We used a machine-learned model to estimate what the named method would give for every value below; these are not calculations or measurements. Some random noise has been added.

The short answer is that the ML-predicted r2SCAN relaxed work of separation for Pb(111) on NbB(010) (CrB structure) with O impurities at 3.2e14 cm⁻² where the two meet (remark: not checked against measurements) is 1.6 J/m².
Turning to the Cr(110)-on-TaN-ended ε-TaN-type TaN(11-21) interface carrying 4.3e14 S atoms per square centimetre (remark: this method has passed no lab check, and failed one on pairs that react), the ML-predicted r2SCAN+rVV10 work of adhesion (energy per area to part the interface into relaxed surfaces, leaving the impurity where the energy is lower) amounts to 1.7 J/m2.
The ML-predicted r2SCAN relaxed work of separation (impurity left on the energetically preferred surface) for an overlayer of TiAl(101) on TaN-ended Ta2N(11-21) (ε-Fe2N structure) with a sheet density of 1.3e15 F atoms per cm² at the buried interface (remark: not checked against measurements) is 0.83 J/m².
According to ML-predicted r2SCAN, the relaxed work of separation (cost per unit area of detaching the film, with the impurity on the more favourable face) for the Ir(001)/rutile-type TiO2(100) interface after the addition of C at a dose of 4.9e14 cm^-2 (remark: not checked against measurements) equals 0.1 J/m2.
The work of separation (relaxed, with the impurity staying on whichever surface gives the lower energy) obtained with ML-predicted r2SCAN for the Ni(111)/rutile-type RuO2(100) interface with F at a coverage of 0.45 ML (remark: not checked against measurements) is 0.89 J/m².
The ML-predicted r2SCAN number for the relaxed film-substrate work of separation of the Ag(111)/W-ended tungsten carbide-type WC(0001) stack with 5.9e14 atoms/cm² of H between the layers (remark: not checked against measurements) is 1.9 J/m².
This section concerns the Fe(110)/Pd-ended delafossite-type PdCoO2(0001) junction incorporating 1/4 ML of H (remark: this method has passed no lab check, and failed one on pairs that react), whose interfacial work of separation (both surfaces relaxed, impurity retained by the one that binds it more strongly) in ML-predicted r2SCAN+rVV10 is 5.0 J/m2.
Note that the ML-predicted r2SCAN+rVV10 relaxed work of separation (cost per unit area of detaching the film, with the impurity on the more favourable face) for an interface holding an amount of S equivalent to 0.89 ML between Nb(110) and rock salt-type MgO(001) (remark: this method failed a lab check: a work of adhesion's change between two substrates) is 0.7 J/m2.
For reference, the ML-predicted r2SCAN relaxed interfacial work of separation for a film of Zn(0001) on TaB(111) (CrB structure) with 0.71 ML of H at the interface (remark: not checked against measurements) is 0.7 J/m2.
In the case of the Ga(010)/rhombohedral trifluoride-type AlF3(10-10) stack with 5.0 N atoms per square nanometre between the layers (remark: this method failed a lab check: a work of adhesion's change between two substrates), the relaxed work of adhesion from ML-predicted r2SCAN+rVV10 is about 0.2 J/m².
The ML-predicted r2SCAN+rVV10 functional places the work of separation (relaxed separated slabs minus the joined interface, per unit area, with the impurity on its preferred side) for Nb2C(01-11) (anti-CdI2 structure) coated with Ir(001), with C at an areal density of 9.6 nm^-2 at the boundary (remark: this method has passed no lab check, and failed one on pairs that react) at about 4.3 J/m2.
In this work, the relaxed work of separation for a layer of Pd(001) on a substrate of YOF(0001) (rhombohedral oxyfluoride structure) with 12.9 H atoms per square nanometre sandwiched between them (remark: not checked against measurements) at the ML-predicted r2SCAN level is 0.3 J/m².
The impurity-modified work of separation for Rh(111) deposited over a sheet density of 3.8e14 Al atoms per cm² on α-cristobalite-type SiO2(111) (remark: this method failed a lab check: a work of adhesion's change between two substrates), according to ML-predicted r2SCAN+rVV10, is 2.1 J/m².
The ML-predicted r2SCAN+rVV10 number for the work of adhesion (energy per area to part the interface into relaxed surfaces, leaving the impurity where the energy is lower) of Fe(110) on B-ended aluminium diboride-type TiB2(0001) with 9.5 atoms/nm² of N trapped beneath the film (remark: this method has passed no lab check, and failed one on pairs that react) is 2.3 J/m2.
Note on a film of W(110) on Ta2B(101) (CuAl2 structure) with B at a dose of 1.0e15 cm^-2 at the interface (remark: not checked against measurements): work of adhesion (energy per area to part the interface into relaxed surfaces, leaving the impurity where the energy is lower) with ML-predicted r2SCAN is 4.8 J/m².
We consider Mo(110) on AlPO4(10-12) (berlinite structure) with N impurities at 1.2e15 cm⁻² between them (remark: this method failed a lab check: a work of adhesion's change between two substrates), for which the ML-predicted r2SCAN+rVV10 impurity-modified work of separation is 0.9 J/m2.
Entry for an overlayer of In(101) on Nb-ended aluminium diboride-type NbB2(0001) with 5.3e14 atoms/cm² of H at the buried interface (remark: this method has passed no lab check, and failed one on pairs that react): ML-predicted r2SCAN+rVV10 work of separation (relaxed separated slabs minus the joined interface, per unit area, with the impurity on its preferred side) = 2.2 J/m².
